According to ML-r2SCAN+U on a learned potential's paths, F migration by the vacancy mechanism in NiIrF6 (space group R-3) (charge: -1, path: the easiest) has a migration barrier of 0.89 eV.